Estimated by a model fitted to DFT

Formula  Functional  Remark  Result
Ba(110)/O-terminated PtCoO2(0001) (delafossite structure) interface  ML-r2SCAN+rVV10  this method has passed no lab check, and failed one on pairs that react  reversible work per unit area to separate the interface into two free surfaces 4.25 J/m²
CuAl2(211)/ZnTe(100) interface  ML-r2SCAN+rVV10  this method failed a lab check: work of separation  work per unit area to separate the interface into two free surfaces 0.92 J/m²
Ca(001)/MgWO4(−111) (wolframite structure) interface  ML-r2SCAN+rVV10  this method failed a lab check: a work of adhesion's change between two substrates  reversible work per unit area to separate the interface into two free surfaces 1.64 J/m²
PtGe2(110)/Ti5Si3(10-10) interface  ML-r2SCAN+rVV10  -  work per unit area to separate the interface into two free surfaces 3.26 J/m²
Pt3Sn(111) on Sr-ended SrMoO3(001) (cubic perovskite structure)  ML-r2SCAN+rVV10  this method has passed no lab check, and failed one on pairs that react  reversible work per unit area to separate the interface into two free surfaces 1.55 J/m²
SrN6(001)/CrN(100) interface  ML-r2SCAN+rVV10  -  work per unit area to separate the interface into two free surfaces 0.83 J/m²
HfB2(0001)/rhombohedral LaAlO3(10-14) interface  ML-r2SCAN+rVV10  this method failed a lab check: work of separation  work per unit area to separate the interface into two free surfaces 2.37 J/m²
WSi2(001)/Pd(111) interface  ML-r2SCAN+rVV10  -  work per unit area to separate the interface into two free surfaces 4.9 J/m²
Na(111)/Er2O2Se(0001) interface  ML-r2SCAN+rVV10  this method failed a lab check: work of separation  work per unit area to separate the interface into two free surfaces 0.78 J/m²
Pnnm NiSb2(010) on Fm-3m NbC(100)  ML-r2SCAN+rVV10  -  work per unit area to separate the interface into two free surfaces 1.01 J/m²
NiGe(001)/YbIn(100) interface  ML-r2SCAN+rVV10  -  work per unit area to separate the interface into two free surfaces 2.32 J/m²
I4/mcm Ni2B(110) on Pnnm Zr2Se(010)  ML-r2SCAN+rVV10  -  work per unit area to separate the interface into two free surfaces 3.69 J/m²
Pm-3n Nb3Sn(110) on C2/c Ta6S(100)  ML-r2SCAN+rVV10  -  work per unit area to separate the interface into two free surfaces 4.51 J/m²
Mo(110)/Ta2N(10-10) interface  ML-r2SCAN+rVV10  -  work per unit area to separate the interface into two free surfaces 4.37 J/m²
Ca3AsN(100)/ZnF2(110) interface  ML-r2SCAN+rVV10  -  work per unit area to separate the interface into two free surfaces 1.29 J/m²
SrPd2(111)/YCu5(0001) interface  ML-r2SCAN+rVV10  -  work per unit area to separate the interface into two free surfaces 2.26 J/m²
TaB(001)/Sn(100) interface  ML-r2SCAN+rVV10  -  work per unit area to separate the interface into two free surfaces 2.75 J/m²
cubic CdSe(110)/NaH(100) interface  ML-r2SCAN+rVV10  -  work per unit area to separate the interface into two free surfaces 0.43 J/m²
SrSn2As2(0001)/ZrSi2(010) interface  ML-r2SCAN+rVV10  -  work per unit area to separate the interface into two free surfaces 1.49 J/m²
HoRh(111)/Co2B(101) interface  ML-r2SCAN+rVV10  -  work per unit area to separate the interface into two free surfaces 3.76 J/m²
HfGe2(010)/Co2MnSi(110) interface  ML-r2SCAN+rVV10  -  work per unit area to separate the interface into two free surfaces 3.39 J/m²
InTaO4(010)/VFeSb(110) interface  ML-r2SCAN+rVV10  -  work per unit area to separate the interface into two free surfaces 1.51 J/m²
NbB2(0001)/CoSn(0001) interface  ML-r2SCAN+rVV10  -  work per unit area to separate the interface into two free surfaces 5.37 J/m²
Ag(001)/LaInO3(010) (orthorhombic perovskite structure) interface  ML-r2SCAN+rVV10  this method failed a lab check: a work of adhesion's change between two substrates  reversible work per unit area to separate the interface into two free surfaces 1.62 J/m²
Pm-3m YPt3(100) on P-4m2 InGaP2(100) [zincblende (110)]  ML-r2SCAN+rVV10  this method failed a lab check: work of separation  work per unit area to separate the interface into two free surfaces 3.36 J/m²
TiN(001) on B-ended ScB2(11−21) (aluminium diboride structure)  ML-r2SCAN+rVV10  this method has passed no lab check, and failed one on pairs that react  reversible work per unit area to separate the interface into two free surfaces 2.02 J/m²
AgMg(110) on NiSi2(111) (fluorite structure)  ML-r2SCAN+rVV10  this method has passed no lab check, and failed one on pairs that react  reversible work per unit area to separate the interface into two free surfaces 2.08 J/m²
CaZn2P2(0001)/Cu2HgSiS4(110) interface  ML-r2SCAN+rVV10  -  work per unit area to separate the interface into two free surfaces 0.47 J/m²
Pt(100)/CuRhO2(01-12) interface  ML-r2SCAN+rVV10  this method failed a lab check: work of separation  work per unit area to separate the interface into two free surfaces 2.5 J/m²
TiAl3(001)/TmAu(110) interface  ML-r2SCAN+rVV10  -  work per unit area to separate the interface into two free surfaces 2.62 J/m²
Fe(100)/ZnIn2Se4(100) interface  ML-r2SCAN+rVV10  this method failed a lab check: work of separation  work per unit area to separate the interface into two free surfaces 1.39 J/m²
I4/mmm HfH2(112) on P63/mmc Lu(10-10)  ML-r2SCAN+rVV10  -  work per unit area to separate the interface into two free surfaces 2.66 J/m²